A fitted model's guesses for real and hypothetical materials:

We ran ML-HSE06+SOC on the InAlP (87.5% In)/In0.125Ga0.875As0.875P0.125 heterojunction, strained to GaAs (110) (remark: this method failed a lab check) and found that its hole barrier from the first layer into the second is -0.34 eV.
When InCo4Al3 (P3212) is calculated with ML-r2SCAN meta-GGA, the plasma frequency is 2.71 eV.
We ran ML-r2SCAN meta-GGA on Cd4V2O9 (P-3c1) and found that its electron effective mass is 2.32 m_e.
When (B2O3)0.802(CaO)0.126(TiO2)0.072 glass is calculated with ML-r2SCAN meta-GGA (remark: a learned potential made the glass), the static dielectric constant is 4.60.
We ran ML-r2SCAN meta-GGA on Sr6MgZn (I4/mmm) and found that its formation energy is -0.04 eV/atom.
When a film of orthorhombic YGe(111) on Ba4P2O(001) (I4/mmm) is calculated with ML-r2SCAN+rVV10 (remark: this method failed a lab check), the work of separation is 0.83 J/m².
When amorphous Al0.6Nb0.4O1.9 on Ge is calculated with ML-r2SCAN with hybrid band edges (remark: a learned potential made the glass; this method failed a lab check), the electron barrier is 1.72 eV.
When SrBe3Tl4F12 (Pnma) is calculated with ML-r2SCAN meta-GGA, the hole mass is 4.5 m_e.